Neural-network predictions for known or invented materials (not first-principles results)

At the ML-r²SCAN+U+rVV10 and HSE06 level, Be3Fe2Si6O18 (P6/mcc) shows a static relative permittivity of 6.03.
According to ML-r2SCAN, glassy HfO2–ZrO2–TeO2–La2O3 (61.2 mol% HfO2, 20.4 mol% ZrO2, 16.3 mol% TeO2, 2 mol% La2O3) (remark: a learned potential made the glass) has an ε(0) of 19.5.
According to ML-r2SCAN, the (010) surface plane of Ga2Pd2H (Cmce, orthorhombic) has an electron work function of 4.57 eV.
According to ML-r2SCAN, the (100) surface plane of RbLaSnS4 (P2_1, monoclinic) has a surface energy per unit area of 0.24 J m⁻².
According to ML-r2SCAN, Ba6Co4NiPd (P4/mmm, tetragonal) has a plasma energy ħω_p of 1.61 eV.
At the ML-r2SCAN level, an amorphous SiO2/HfO2 stack with an oxide layer whose cations are 75% vanadium and 25% indium (remark: a learned potential made the glass; this method failed a lab check; the HfO2 is largely crystalline) shows a Vth change of -0.179 V.
At the ML-r2SCAN level, the (112) surface of AlIn2FeO6 (C2/c) shows a VBM depth below vacuum of 6.05 eV.
According to ML-r²SCAN+rVV10, a bilayer of NiO(OH) (remark: this method failed a lab check) has a W_sep of 0.826 J m⁻².
At the ML-HSE06 level, the (121) surface plane of AlCrO3 (Pnma, orthorhombic) (from the bulk band edges) shows a VBM depth below vacuum of 7.83 eV.
According to ML-r2SCAN, Ag4Sb2O5 (Pnna, orthorhombic) has an isotopically pure average lattice thermal conductivity at 300 K (r2SCAN, BTE) of 0.81 W m-1 K-1.
According to ML-r²SCAN+rVV10, glassy B2O3–Ta2O5 (69 mol% B2O3, 31 mol% Ta2O5) (remark: a learned potential made the glass) has a density of 4.23 g/cm^3.
According to ML-HSE06, glassy Ge12Sb13Te40S35 (at.%) (remark: a learned potential made the glass) has a predicted band gap excluding tail states of 1.67 eV.